Machine-learning estimates, not calculations

With ML-HSE06, we obtain for the Ta_C-Zr_C complex in 4H-SiC a binding energy of the pair in charge state +2 of 0.44 eV.